Machine-learned estimates follow: all values approximate what the named method would give, and none is a calculation or measurement. Some random noise has been added.

The value we adopt for the ML-predicted HSE06 pair binding energy of the Al interstitial as a nearest neighbour of one Cl atom in place of a host As atom in BAs (F-43m) (remark: all defects neutral) is 2.0 eV.
Using ML-predicted HSE06, we find that the complex binding energy (sum of the two neutral formation energies minus that of the neutral pair) for a defect pair in polar orthorhombic HfO2 with an extra N atom between lattice sites next to an extra Ta atom between lattice sites is about 5.0 eV.
The ML-predicted HSE06 prediction for the defect binding energy (pair and separate parts all uncharged, positive means bound) of the 1NN complex of one Ta atom in place of a host Si atom with a vacancy left by a missing Si atom in hafnon, HfSiO4 is 3.4 eV.
For Hf at an interstitial site paired with P occupying one O site at nearest-neighbour distance in SiO2 (P3221), the ML-predicted HSE06 binding energy (cost of moving the two defects far apart, all species neutral) is 5.6 eV.
In the case of the nearest-neighbour pair of one Ru atom in an interstitial position and one Mo atom in an interstitial position in zinc-blende ZnS, the neutral-pair binding energy (positive when the pair is more stable than its separate neutral parts) from ML-predicted HSE06 is 2.39 eV.
For the binding energy (drop in energy from two distant neutral defects to one neutral pair) for one Li atom in an interstitial position as a nearest neighbour of Ga at a site normally held by Mg in MgO, the ML-predicted HSE06 value is 1.02 eV.
For reference, the ML-predicted HSE06 neutral-pair binding energy for the nearest-neighbour configuration of Mn at an interstitial site and one Sb atom in place of a host N atom in cubic BN is 0.3 eV.
In ML-predicted HSE06, the defect binding energy (pair and separate parts all uncharged, positive means bound) associated with La2O3 (P-3m1) with interstitial B sitting right next to one F atom in place of a host O atom is 0.43 eV.
ML-predicted HSE06 predicts the complex binding energy (sum of the two neutral formation energies minus that of the neutral pair) for monolayer MoS2 with the Sc adatom sitting right next to the W adatom to be 2.47 eV.
As for the 1NN complex of As on the Hf sublattice with interstitial Na in HfO2 (P21/c) (remark: all defects neutral), the pairwise binding energy with ML-predicted HSE06 comes out at 2.20 eV.
Note on Sb on the As sublattice and the Ga monovacancy side by side in InGaAs2: neutral-state binding energy with ML-predicted HSE06 is 0.3 eV.
For the first-neighbour pair formed by Te at a site normally held by As and Ru substituting for In in In0.5Ga0.5As, with In and Ga in alternate (001) planes (the real alloy is mostly random) (remark: all defects neutral), the pair binding energy at the ML-predicted HSE06 level of theory is about 0.27 eV.
Note that the ML-predicted HSE06 pair binding strength (energy by which the neutral pair lies below its separate neutral constituents) for a complex of Sb occupying one N site and an interstitial B atom at nearest-neighbour separation in orthorhombic Si2N2O is 1.1 eV.
Our ML-predicted HSE06 estimate of the pair binding energy (energy of the isolated neutral defects minus that of the neutral pair) for a complex of an extra vanadium atom on the monolayer and an empty W lattice site at nearest-neighbour separation in monolayer WSe2 is 5.8 eV.
